# Machine-learning estimates for possibly hypothetical materials

With ML-r²SCAN+rVV10, we obtain for amorphous Al78Ni22 oxynitride with 17% N (remark: a learned potential made the glass) a mean bond distance of 1.866 angstrom.

Calculations on glassy 55.1SnO2-19.8In2O3-25.1HfO2 (mol%) with ML-r²SCAN+rVV10 (remark: a learned potential made the glass) yield a mean bond distance of 2.105 angstrom.

With ML-r²SCAN+rVV10, we obtain for glassy 59.1SiO2-27.3SnO2-13.6In2O3 (mol%) (remark: a learned potential made the glass) a mean bond distance of 1.887 angstrom.

With ML-r²SCAN+rVV10, we obtain for glassy 70.6SnO2-17.6Ta2O5-11.8HfO2 (mol%) (remark: a learned potential made the glass) a mean bond distance of 2.046 angstrom.

With ML-r²SCAN+rVV10, we obtain for glassy 42.9Ta2O5-30GeO2-27.1WO3 (mol%) (remark: a learned potential made the glass) a mean bond distance of 1.897 angstrom.

Calculations on amorphous In53Mg41Ga6 oxide with ML-r²SCAN+rVV10 (remark: a learned potential made the glass) yield a mean bond distance of 2.093 angstrom.

With ML-r²SCAN+rVV10, we obtain for glassy Ge8Te59S33 (remark: a learned potential made the glass) a mean bond distance of 2.559 angstrom.

With ML-r²SCAN+rVV10, we obtain for glassy Sc20Te80 (remark: a learned potential made the glass) a mean bond distance of 2.746 angstrom.

With ML-r²SCAN+rVV10, we obtain for glassy 70.3HfO2-19.8ZrO2-6Ta2O5-3.8La2O3 (mol%) (remark: a learned potential made the glass) a mean bond distance of 2.133 angstrom.

Calculations on glassy Ge37Ti27Se28Sb8 with ML-r²SCAN+rVV10 (remark: a learned potential made the glass) yield a mean bond distance of 2.531 angstrom.

Calculations on a-Ge5Sb10Ga85 with ML-r²SCAN+rVV10 (remark: a learned potential made the glass) yield a mean bond distance of 2.622 angstrom.

With ML-r²SCAN+rVV10, we obtain for amorphous Sn67Si22Bi11 oxide (remark: a learned potential made the glass) a mean bond distance of 2.017 angstrom.

With ML-DFT-r2SCAN, we obtain for a-Co51Ta29B20 (remark: a learned potential made the glass) a mean bond distance of 2.537 angstrom.

Calculations on amorphous Al39B29Si21La11 oxide with ML-r²SCAN+rVV10 (remark: a learned potential made the glass) yield a mean bond distance of 1.819 angstrom.

Calculations on glassy Ag33Sb15Te42Se10 with ML-r²SCAN+rVV10 (remark: a learned potential made the glass) yield a mean bond distance of 2.852 angstrom.

With ML-r²SCAN+rVV10, we obtain for glassy Sn26Al6Te57S11 (remark: a learned potential made the glass) a mean bond distance of 2.792 angstrom.